Estimated by a model fitted to DFT

Q: What does surrogate r²SCAN+rVV10 give for NbB2(0001) deposited on PdCoO2(01-12)?
A: The W_sep is 3.98 J/m2.

Task: estimate the surrogate r²SCAN+rVV10 result for Ta3S2(010) deposited on TiW(110) [bcc (110)].
Answer: W_sep 2.46 J/m2

Task: estimate the surrogate r²SCAN+rVV10 result for P21/c Pt5Se4(001) on Pnma YF3(111) (remark: this method failed a lab check: work of separation).
Answer: W_sep 0.46 J/m2

Task: estimate the surrogate r²SCAN+rVV10 result for TaSb2(001) deposited on Y2BiO2(103).
Answer: W_sep 1.63 J/m2

Q: What does surrogate r²SCAN+rVV10 give for Pm-3m HoHg(111) on Fm-3m CaTe(100) (remark: this method failed a lab check: work of separation)?
A: The W_sep is 0.99 J/m2.

Task: estimate the surrogate r²SCAN+rVV10 result for SrMg(100) deposited on Na(110).
Answer: W_sep 0.74 J/m2

Q: What does surrogate r²SCAN+rVV10 give for Pbam Y4C5(010) on P63/mmc Li3As(0001) (remark: this method failed a lab check: work of separation)?
A: The W_sep is 1.6 J/m2.

Q: What does surrogate r²SCAN+rVV10 give for Pnma IrSi(011) on Ibam Ba2ZnSb2(011) (remark: this method failed a lab check: work of separation)?
A: The W_sep is 1.58 J/m2.

Task: estimate the surrogate r²SCAN+rVV10 result for AuZn(110) deposited on Cs2Se3(010) (remark: this method failed a lab check: work of separation).
Answer: W_sep 0.52 J/m2

Q: What does surrogate r²SCAN+rVV10 give for WP2(010) deposited on TiSi2(010) [Cmcm]?
A: The W_sep is 2.34 J/m2.

Task: estimate the surrogate r²SCAN+rVV10 result for TaSe3(001) deposited on KBr(100) (remark: this method failed a lab check: work of separation).
Answer: W_sep 0.24 J/m2

Q: What does surrogate r²SCAN+rVV10 give for Sr(0001) deposited on Tm(10-11)?
A: The W_sep is 1.41 J/m2.

Q: What does surrogate r²SCAN+rVV10 give for Cs2TeCl6(100) deposited on Lu2Ti2O7(100)?
A: The W_sep is 0.67 J/m2.

Task: estimate the surrogate r²SCAN+rVV10 result for ScAl3(110) deposited on NaCl(100) (remark: this method failed a lab check: work of separation).
Answer: W_sep 0.46 J/m2

Q: What does surrogate r²SCAN+rVV10 give for c-BN(100) deposited on LaSF(101)?
A: The W_sep is 1.73 J/m2.

Task: estimate the surrogate r²SCAN+rVV10 result for I222 Ag2BaSnSe4(010) on P21/c Bi2O3(10-1).
Answer: W_sep 0.49 J/m2

Q: What does surrogate r²SCAN+rVV10 give for Au(111) deposited on Pt2Ge(11-21)?
A: The W_sep is 2.22 J/m2.

Task: estimate the surrogate r²SCAN+rVV10 result for P4/mmm BaNb4O6(001) on Fm-3m TbAs(100).
Answer: W_sep 1.79 J/m2

Q: What does surrogate r²SCAN+rVV10 give for TaB(111) deposited on PdGe(011)?
A: The W_sep is 2.97 J/m2.

Task: estimate the surrogate r²SCAN+rVV10 result for Pd3Sn(111) deposited on TaN(11-20) [P-6m2].
Answer: W_sep 3.22 J/m2

Q: What does surrogate r²SCAN+rVV10 give for Ni3Sn4(20-1) deposited on Ta(111)?
A: The W_sep is 3.6 J/m2.

Q: What does surrogate r²SCAN+rVV10 give for Sr3SiO(100) deposited on Cu2O(110)?
A: The W_sep is 2.22 J/m2.

Q: What does surrogate r²SCAN+rVV10 give for c-BN(110) deposited on Si(110)?
A: The W_sep is 1.34 J/m2.

Q: What does surrogate r²SCAN+rVV10 give for Cu3NbSe4(110) deposited on Si(110)?
A: The W_sep is 1.15 J/m2.